Neural-network predictions for materials that may not exist

Ge5Te35Se60 glass; ML-r2SCAN+rVV10 (remark: a learned potential made the glass); gravimetric density: 4.9 g/cm^3
(Ga2O3)0.271(ZnO)0.496(In2O3)0.233 glass; ML-r2SCAN+rVV10 (remark: a learned potential made the glass); gravimetric density: 5.9 g/cm^3
(ZnO)0.587(BaO)0.326(In2O3)0.087 glass; ML-r2SCAN+rVV10 (remark: a learned potential made the glass); gravimetric density: 5.8 g/cm^3
Si31As17Sb10Te42 glass; ML-r2SCAN+rVV10 (remark: a learned potential made the glass); gravimetric density: 4.6 g/cm^3
amorphous Si37Hf35Al28 oxide; ML-r2SCAN+rVV10 (remark: a learned potential made the glass); gravimetric density: 5.1 g/cm^3
amorphous Ge21Sb13Si66; ML-r2SCAN+rVV10 (remark: a learned potential made the glass); gravimetric density: 4.2 g/cm^3
amorphous Hf76Y24 oxide; ML-r2SCAN+rVV10 (remark: a learned potential made the glass); gravimetric density: 8.5 g/cm^3
Ga27Se73 glass; ML-r2SCAN+rVV10 (remark: a learned potential made the glass); gravimetric density: 4.5 g/cm^3
amorphous Ag28Zr23Te49; ML-r2SCAN+rVV10 (remark: a learned potential made the glass); gravimetric density: 6.8 g/cm^3
amorphous Y90Si10 oxide; ML-r2SCAN+rVV10 (remark: a learned potential made the glass); gravimetric density: 4.9 g/cm^3
(SnO2)0.75(Al2O3)0.156(In2O3)0.094 glass; ML-r2SCAN+rVV10 (remark: a learned potential made the glass); gravimetric density: 6.0 g/cm^3
Ta59Ir12B29 glass; ML-r2SCAN (remark: a learned potential made the glass); gravimetric density: 15.4 g/cm^3
Co52Fe20Nb9B19 glass; ML-r2SCAN (remark: a learned potential made the glass); gravimetric density: 8.2 g/cm^3
amorphous Si20Y12Te68; ML-r2SCAN+rVV10 (remark: a learned potential made the glass); gravimetric density: 4.8 g/cm^3
amorphous Ge34Te58Se8; ML-r2SCAN+rVV10 (remark: a learned potential made the glass); gravimetric density: 5.3 g/cm^3
(WO3)0.953(Y2O3)0.047 glass; ML-r2SCAN+rVV10 (remark: a learned potential made the glass); gravimetric density: 5.4 g/cm^3
amorphous Sn69Si31 oxide; ML-r2SCAN+rVV10 (remark: a learned potential made the glass); gravimetric density: 5.1 g/cm^3
amorphous Bi65P24La7Pb4 oxide; ML-r2SCAN+rVV10 (remark: a learned potential made the glass); gravimetric density: 7.2 g/cm^3
La0.59Ga0.29B0.12O0.879N0.414 glass; ML-r2SCAN+rVV10 (remark: a learned potential made the glass); gravimetric density: 5.8 g/cm^3
Fe50La13B37 glass; ML-r2SCAN (remark: a learned potential made the glass); gravimetric density: 6.5 g/cm^3
amorphous La54P23Hf16B7 oxide; ML-r2SCAN+rVV10 (remark: a learned potential made the glass); gravimetric density: 5.8 g/cm^3
amorphous Si75B25 oxynitride with 36% N; ML-r2SCAN+rVV10 (remark: a learned potential made the glass); gravimetric density: 2.4 g/cm^3
(SiO2)0.9(HfO2)0.1 glass; ML-r2SCAN+rVV10 (remark: a learned potential made the glass); gravimetric density: 2.8 g/cm^3
amorphous As36Ge54Se10; ML-r2SCAN+rVV10 (remark: a learned potential made the glass); gravimetric density: 5.1 g/cm^3
amorphous Fe84P16 oxide; ML-r2SCAN+rVV10 (remark: a learned potential made the glass); gravimetric density: 4.5 g/cm^3
(SiO2)0.73(Al2O3)0.124(CaO)0.146 glass; ML-r2SCAN+rVV10 (remark: a learned potential made the glass); gravimetric density: 2.5 g/cm^3
Zr24Ga18P58 glass; ML-r2SCAN (remark: a learned potential made the glass); gravimetric density: 4.7 g/cm^3
(ZrO2)0.568(SiO2)0.295(Y2O3)0.136 glass; ML-r2SCAN+rVV10 (remark: a learned potential made the glass); gravimetric density: 4.7 g/cm^3
amorphous Ni60Hf40 oxynitride with 58% N; ML-r2SCAN+rVV10 (remark: a learned potential made the glass); gravimetric density: 8.4 g/cm^3
(ZnO)0.44(SiO2)0.38(WO3)0.13(SnO2)0.05 glass; ML-r2SCAN+rVV10 (remark: a learned potential made the glass); gravimetric density: 4.5 g/cm^3
amorphous La66Nb34 oxide; ML-r2SCAN+rVV10 (remark: a learned potential made the glass); gravimetric density: 5.8 g/cm^3
Si0.77B0.23O1.147N0.492 glass; ML-r2SCAN+rVV10 (remark: a learned potential made the glass); gravimetric density: 2.4 g/cm^3